Machine-learning estimates, not calculations

InGaZnO4 (P2/m, monoclinic), vacancy–iron defect pair (V_O–Fe_i), alloy with ordered site occupancy | ML-predicted HSE06 (remark: shallow levels aren't counted) | Ec − ε(2+/+) 0.73 eV
monoclinic ZrO2 (P21/c), Ba on Zr's site next to C on Zr's site | ML-estimated HSE06 (remark: shallow levels aren't counted) | Ec − ε(+/0) 4.54 eV
GaN, calcium–sodium defect pair (Ca_Ga–Na_Ga) | ML-predicted HSE06 (remark: shallow levels aren't counted) | Ec − ε(0/-) 2.2 eV
diamond (C), arsenic–fluorine defect pair (As_C–F_C) | surrogate HSE06 (remark: shallow levels aren't counted) | Ec − ε(0/-) 2.22 eV
ZnO, carbon–gallium defect pair (C_O–Ga_Zn) | ML-predicted HSE06 (remark: shallow levels aren't counted) | Ec − ε(3+/+) 2.31 eV
beta-Si3N4, carbon–gallium defect pair (C_N–Ga_N) | estimated HSE06 (remark: shallow levels aren't counted) | Ec − ε(-/2-) 0.9 eV
HfO2 (Pca21), Mo on Hf's site next to a vacancy of Hf | ML-HSE06 (remark: shallow levels aren't counted) | Ec − ε(+/2-) 4.54 eV
zinc-blende SiGe (F-43m), S on Ge's site next to S on Si's site, an ordered alloy | surrogate HSE06 (remark: shallow levels aren't counted) | Ec − ε(2+/+) 0.43 eV